PbSnO3/KNbO3 interface on a (001) YInO3 substrate by an ML model of a dielectric-dependent hybrid+SOC (remark: this method failed a lab check) → conduction-band offset (KNbO3 minus PbSnO3) -0.62 eV
KTaO3/BaxPb1−xTiO3 (x = 0.5) interface on a (001) KTaO3 substrate by an ML model of a dielectric-dependent hybrid+SOC (remark: this method failed a lab check) → conduction-band offset (Ba0.5Pb0.5TiO3 minus KTaO3) -0.25 eV
KTaO3/SrZrxHf1−xO3 (x = 0.5) interface on a (001) LaGa0.75Sc0.25O3 substrate by an ML model of a dielectric-dependent hybrid+SOC (remark: this method failed a lab check) → conduction-band offset (SrZr0.5Hf0.5O3 minus KTaO3) 2.17 eV
SrxPb1−xSnO3 (x = 0.5)/NaTaxSb1−xO3 (x = 0.5) interface on a (001) Ba0.5Ca0.5Sn0.75Ti0.25O3 substrate by an ML model of a dielectric-dependent hybrid+SOC (remark: this method failed a lab check) → conduction-band offset (NaTa0.5Sb0.5O3 minus Sr0.5Pb0.5SnO3) 0.50 eV
LaScO3/BaGeO3 interface on a (001) SrTiO3 substrate by an ML model of a dielectric-dependent hybrid+SOC (remark: this method failed a lab check) → conduction-band offset (BaGeO3 minus LaScO3) -4.04 eV
β-(AlxGa1−x)2O3 (x = 0.625)/β-(AlxGa1−x)2O3 (x = 0.375) interface on a (001) β-Al1.25Ga0.75O3 substrate by an ML model of a dielectric-dependent hybrid+SOC (remark: this method failed a lab check) → conduction-band offset (β-Al0.75Ga1.25O3 minus β-Al1.25Ga0.75O3) -0.52 eV
β-Al0.75In0.5Ga0.75O3/β-(InxGa1−x)2O3 (x = 0.125) interface on a (001) β-Al0.75Ga1.25O3 substrate by an ML model of a dielectric-dependent hybrid+SOC (remark: this method failed a lab check) → conduction-band offset (β-In0.25Ga1.75O3 minus β-Al0.75In0.5Ga0.75O3) -0.17 eV
PbHfxSn1−xO3 (x = 0.25)/LaLuO3 interface on a (001) BaTiO3 substrate by an ML model of a dielectric-dependent hybrid+SOC (remark: this method failed a lab check) → conduction-band offset (LaLuO3 minus PbHf0.25Sn0.75O3) 3.30 eV
KNb0.75Sb0.25O3/NaNb0.75Sb0.25O3 on LaGaO3(001) by an ML model of a dielectric-dependent hybrid+SOC (remark: this method failed a lab check) → conduction-band offset (NaNb0.75Sb0.25O3 minus KNb0.75Sb0.25O3) 0.44 eV
KTaO3/BiAlxSc1−xO3 (x = 0.25) interface on a (001) La0.5Y0.5ScO3 substrate by an ML model of a dielectric-dependent hybrid+SOC (remark: this method failed a lab check) → conduction-band offset (BiAl0.25Sc0.75O3 minus KTaO3) 0.49 eV
Y0.5Bi0.5Al0.25In0.75O3/BaSnO3 interface on a (001) SrZr0.75Hf0.25O3 substrate by an ML model of a dielectric-dependent hybrid+SOC (remark: this method failed a lab check) → conduction-band offset (BaSnO3 minus Y0.5Bi0.5Al0.25In0.75O3) -2.13 eV
Y0.5Bi0.5Al0.25In0.75O3/SrxCa1−xHfO3 (x = 0.5) interface on a (001) KTa0.5Nb0.5O3 substrate by an ML model of a dielectric-dependent hybrid+SOC (remark: this method failed a lab check) → conduction-band offset (Sr0.5Ca0.5HfO3 minus Y0.5Bi0.5Al0.25In0.75O3) 1.05 eV
LaxY1−xInO3 (x = 0.5)/YGaxLu1−xO3 (x = 0.25) interface on a (001) BaSnO3 substrate by an ML model of a dielectric-dependent hybrid+SOC (remark: this method failed a lab check) → conduction-band offset (YGa0.25Lu0.75O3 minus La0.5Y0.5InO3) 1.26 eV
β-Al0.5In0.25Ga1.25O3/β-(AlxGa1−x)2O3 (x = 0.375) interface on a (001) β-Al0.25In0.5Ga1.25O3 substrate by an ML model of a dielectric-dependent hybrid+SOC (remark: this method failed a lab check) → conduction-band offset (β-Al0.75Ga1.25O3 minus β-Al0.5In0.25Ga1.25O3) 0.34 eV
β-AlxIn1−xGaO3 (x = 0.5)/β-AlxIn1−xGaO3 (x = 0.75) interface on a (−201) β-In0.5Ga1.5O3 substrate by an ML model of a dielectric-dependent hybrid+SOC (remark: this method failed a lab check) → conduction-band offset (β-Al0.75In0.25GaO3 minus β-Al0.5In0.5GaO3) 0.25 eV
SrSnO3/KxAg1−xNbO3 (x = 0.5) interface on a (001) PrScO3 substrate by an ML model of a dielectric-dependent hybrid+SOC (remark: this method failed a lab check) → conduction-band offset (K0.5Ag0.5NbO3 minus SrSnO3) -0.73 eV
Ca0.5Pb0.5TiO3/Ba0.5Sr0.5Hf0.75Ti0.25O3 on CaTiO3(001) by an ML model of a dielectric-dependent hybrid+SOC (remark: this method failed a lab check) → conduction-band offset (Ba0.5Sr0.5Hf0.75Ti0.25O3 minus Ca0.5Pb0.5TiO3) 0.66 eV
SrZrO3/PbTiO3 interface on a (001) Ba0.5Pb0.5Zr0.5Ti0.5O3 substrate by an ML model of a dielectric-dependent hybrid+SOC (remark: this method failed a lab check) → conduction-band offset (PbTiO3 minus SrZrO3) -2.03 eV
β-Al1.25In0.5Ga0.25O3/β-(InxGa1−x)2O3 (x = 0.125) interface on a (−201) β-Al0.5In0.25Ga1.25O3 substrate by an ML model of a dielectric-dependent hybrid+SOC (remark: this method failed a lab check) → conduction-band offset (β-In0.25Ga1.75O3 minus β-Al1.25In0.5Ga0.25O3) -0.67 eV
LaAlxLu1−xO3 (x = 0.75)/KxNa1−xTaO3 (x = 0.5) interface on a (001) CaGeO3 substrate by an ML model of a dielectric-dependent hybrid+SOC (remark: this method failed a lab check) → conduction-band offset (K0.5Na0.5TaO3 minus LaAl0.75Lu0.25O3) -2.38 eV
LaScO3/BaxSr1−xTiO3 (x = 0.5) interface on a (001) K0.5Ag0.5NbO3 substrate by an ML model of a dielectric-dependent hybrid+SOC (remark: this method failed a lab check) → conduction-band offset (Ba0.5Sr0.5TiO3 minus LaScO3) -2.70 eV
β-AlxIn1−xGaO3 (x = 0.75)/β-Al0.75In0.5Ga0.75O3 interface on a (010) β-Al1.25In0.5Ga0.25O3 substrate by an ML model of a dielectric-dependent hybrid+SOC (remark: this method failed a lab check) → conduction-band offset (β-Al0.75In0.5Ga0.75O3 minus β-Al0.75In0.25GaO3) -0.53 eV
KSbO3/BaTiO3 interface on a (001) KTaO3 substrate by an ML model of a dielectric-dependent hybrid+SOC (remark: this method failed a lab check) → conduction-band offset (BaTiO3 minus KSbO3) 2.38 eV
LaAlxLu1−xO3 (x = 0.5)/LaAlxLu1−xO3 (x = 0.75) interface on a (001) BaTiO3 substrate by an ML model of a dielectric-dependent hybrid+SOC (remark: this method failed a lab check) → conduction-band offset (LaAl0.75Lu0.25O3 minus LaAl0.5Lu0.5O3) -0.56 eV